Estimates only: a machine-learned model predicted what each named method would give, and no value below is a calculation or measurement. Some random noise has been added.

Using estimated HSE06, we find that the binding energy (positive if they attract) (between neutral defects) for the cobalt-vacancy pair (Co_Sn–V_Sn) in rutile SnO2 is 0.8 eV.
Applied to one C atom in an interstitial position at the Si(100) face beneath a layer of Pt3Pb (remark: an idealized interface), estimated r²SCAN gives the bulk-to-interface segregation energy as -2.1 eV.
For the pair binding energy for neutral defects (positive if bound) for interstitial Mo next to interstitial Nb in zinc-blende AlAs (F-43m), the estimated HSE06 value is 1.2 eV.
For the binding energy (positive if they attract) (between neutral defects) for the As<sub>Si</sub>–Ta<sub>i</sub> complex in elemental silicon, the estimated HSE06 value is 0.2 eV.
If estimated HSE06 is used for P on O's site next to interstitial Fe in tetragonal SrTiO3 (I4/mcm), the resulting binding energy Eb (isolated defects minus complex) for neutral pair from neutral constituents is 3.0 eV.
Using estimated r²SCAN, we find that the dopant segregation energy for Bi at a site normally held by Si in the interfacial region of TaYO4/Si(100) (remark: an idealized interface; a learned potential made the glass) is about -0.7 eV.
The entry for the Ru-Nb pair (RuHf–NbSi) in hafnon (HfSiO4) records the estimated HSE06 binding energy (positive if they attract) (between neutral defects) as about 5.3 eV.
[estimated r²SCAN+rVV10] The relaxed interfacial work of separation for the interface between Ag(111) and SrO-terminated SrTiO3(001) (cubic perovskite structure) containing 11.0 Cl atoms per square nanometre (remark: this method failed a lab check: a work of adhesion's change between two substrates) is about 1.1 J/m².
If estimated HSE06 is used for Ti on Si's site next to interstitial Fe in Si2N2O (Cmc21), the resulting pairing energy (isolated defects minus complex) for neutral defects is 1.9 eV.
In the case of substitutional S sitting between the Y3Si5 film and the SiGe(110) surface (remark: an idealized interface), the best-site segregation energy from estimated r²SCAN is -3.4 eV.
Estimated attachment energy (one extra neutral interstitial joining a neutral cluster, positive if bound) for an interstitial Zn atom bound to a vacant site bordered by four Zn in substitutional positions in Si-I (estimated HSE06): 2.5 eV.
Estimated energy of segregation (dopant at the optimal interface site minus dopant in the semiconductor) for N on a host lattice site at an interface site in the VIr3/Si(111) stack (remark: an idealized interface) (estimated r²SCAN): -2.35 eV.
The estimated r²SCAN best-site segregation energy for interstitial Cu at an interface site in the Ta0.7Ga0.3O2.2/Si(100) stack (remark: an idealized interface; a learned potential made the glass) is -0.93 eV.
